Machine-learning estimates, not calculations

Within estimated HSE06 hybrid DFT, silver substituting for hafnium paired with fluorine substituting for oxygen in monoclinic HfO₂ (space group P2₁/c) (remark: shallow levels aren't counted) is found to have a transition level below conduction band (0/-1) of 4.23 eV.